Surrogate-model predictions

h-BN [P6₃/mmc, #194], Ag(B)-Cᵢ
functional: ML-estimated HSE06
remark: shallow levels aren't counted
(-/2-) thermodynamic transition level below the conduction band edge: 1.11 eV

InP, C(P)-F(P)
functional: ML-estimated HSE06
remark: shallow levels aren't counted
(+/0) thermodynamic transition level below the conduction band edge: 0.14 eV

GaAs, Ga(As)-Mg(Ga)
functional: ML-estimated HSE06
remark: shallow levels aren't counted
(-/2-) thermodynamic transition level below the conduction band edge: 0.24 eV

rutile SnO₂, Ge(Sn)-Va(O)
functional: ML-estimated HSE06
remark: shallow levels aren't counted
(2+/0) thermodynamic transition level below the conduction band edge: 0.38 eV

Ge, Cl(Ge)-Crᵢ
functional: ML-predicted HSE06
remark: shallow levels aren't counted
(+/0) thermodynamic transition level below the conduction band edge: 0.14 eV

α-Al2O3 [R-3c], Cl on O's site next to interstitial C
functional: ML-predicted HSE06
remark: shallow levels aren't counted
(5+/3+) thermodynamic transition level below the conduction band edge: 6.39 eV

monoclinic HfZrO₄ [Pc, #7], Al(Zr)-Cuᵢ, ordered arrangement of the alloy atoms
functional: surrogate HSE06
remark: shallow levels aren't counted
(0/2-) thermodynamic transition level below the conduction band edge: 0.5 eV

beta-Ga₂O₃ [C2/m, #12], Zr(Ga)-Niᵢ
functional: ML-estimated HSE06
remark: shallow levels aren't counted
(2+/+) thermodynamic transition level below the conduction band edge: 1.4 eV

Si, C(Si)-O(Si)
functional: surrogate HSE06
remark: shallow levels aren't counted
(0/-) thermodynamic transition level below the conduction band edge: 0.08 eV

GaP, C(Ga)-Ca(Ga)
functional: surrogate HSE06
remark: shallow levels aren't counted
(0/-) thermodynamic transition level below the conduction band edge: 0.33 eV

CuAu-type InGaAs₂, Si(Ga)-Clᵢ, ordered arrangement of the alloy atoms
functional: ML-estimated HSE06
remark: shallow levels aren't counted
(2+/0) thermodynamic transition level below the conduction band edge: 0.52 eV

ferroelectric orthorhombic HfO₂, La(Hf)-Lu(Hf)
functional: estimated HSE06
remark: shallow levels aren't counted
(+/0) thermodynamic transition level below the conduction band edge: 5.43 eV

α-quartz SiO₂ [P3₂21, #154], S(O)-Fᵢ
functional: ML-estimated HSE06
remark: shallow levels aren't counted
(+/0) thermodynamic transition level below the conduction band edge: 4.98 eV

wurtzite AlN [P63mc], Ba on Al's site next to C on Al's site
functional: ML-HSE06
remark: shallow levels aren't counted
(-/2-) thermodynamic transition level below the conduction band edge: 1.06 eV

monoclinic ZrO₂ [P2₁/c, #14], Sc(Zr)-Oᵢ
functional: surrogate HSE06
remark: shallow levels aren't counted
(+/0) thermodynamic transition level below the conduction band edge: 3.93 eV

ceria (CeO₂), P(Ce)-Re(Ce)
functional: surrogate HSE06
remark: shallow levels aren't counted
(3+/2+) thermodynamic transition level below the conduction band edge: 0.92 eV

alpha-SnO, P(Sn)-Hᵢ
functional: ML-estimated HSE06
remark: shallow levels aren't counted
(2+/0) thermodynamic transition level below the conduction band edge: 0.49 eV

MgO, P(Mg)-Mnᵢ
functional: ML-predicted HSE06
remark: shallow levels aren't counted
(2+/+) thermodynamic transition level below the conduction band edge: 2.49 eV

sinoite (Si₂N₂O), Cl(O)-Li(Si)
functional: ML-predicted HSE06
remark: shallow levels aren't counted
(0/-) thermodynamic transition level below the conduction band edge: 4.54 eV

ZnO, Cu(Zn)-Ga(O)
functional: ML-estimated HSE06
remark: shallow levels aren't counted
(+/-) thermodynamic transition level below the conduction band edge: 0.66 eV

Cu2O [Pn-3m], vacancy of O next to interstitial Cr
functional: surrogate HSE06
remark: shallow levels aren't counted
(2+/+) thermodynamic transition level below the conduction band edge: 1.3 eV

GaN, P(Ga)-Crᵢ
functional: ML-predicted HSE06
remark: shallow levels aren't counted
(4+/3+) thermodynamic transition level below the conduction band edge: 2.49 eV

zinc-blende SiGe [F-43m], K on Si's site next to Sb on Si's site, an ordered alloy
functional: ML-predicted HSE06
remark: shallow levels aren't counted
(0/-) thermodynamic transition level below the conduction band edge: 0.44 eV

diamond (C), F(C)-Cᵢ
functional: ML-predicted HSE06
remark: shallow levels aren't counted
(+/0) thermodynamic transition level below the conduction band edge: 2.96 eV